Within ML-r2SCAN+rVV10 with HSE06 band edges, Os(0001) on YPO4(100) (zircon structure) is found to have a Φ<sub>Bn</sub> of 3.90 eV.